Throughout this document, values are a machine-learned model's estimates of what the named functional would produce, not calculations or measurements. Some random noise has been added.

ML-r2SCAN+rVV10 film-substrate work of separation (including relaxation, with the impurity remaining on the surface where it is more stable) for the TiAl(101)/ZrO2-ended BaZrO3(001) (cubic perovskite structure) interface with 9.7e14 atoms/cm² of N (remark: this method failed a lab check: a work of adhesion's change between two substrates): 1.46 J/m².
For a film of Ni(111) on rock salt-type ZrN(110) with Cl at 9.0 atoms per nm² at the interface (remark: this method has passed no lab check, and failed one on pairs that react), ML-r2SCAN+rVV10 gives the work of separation as about 0.68 J/m².
Next is the Cu(001)/ZrC(110) (rock salt structure) stack with Cl at 3.8 atoms per nm² between the layers (remark: not checked against measurements), where ML-r2SCAN puts the relaxed film-substrate work of separation at 1.4 J/m2.
The ML-r2SCAN+rVV10 number for the relaxed work of separation (impurity left on the energetically preferred surface) of an interface holding Cl at 0.56 monolayer coverage between Rh(001) and Ga2O3(100) (β-gallia structure) (remark: this method failed a lab check: a work of adhesion's change between two substrates) is 0.4 J/m2.
